{"formula": "PdSO4", "sg": "C2/c", "xc": "ML-r²SCAN+rVV10", "shear modulus G [GPa]": 16.2}
{"formula": "La4Al5In3AgAu2", "sg": "Immm, No. 71", "xc": "ML-r2SCAN meta-GGA", "shear modulus G [GPa]": 43.6}
{"formula": "La2MgIN", "sg": "P4/mmm, No. 123", "xc": "ML-r2SCAN meta-GGA", "shear modulus G [GPa]": 36.3}
{"formula": "Ba2Ag2SbP", "sg": "P-6m2, No. 187", "xc": "ML-r²SCAN+rVV10", "shear modulus G [GPa]": 31.3}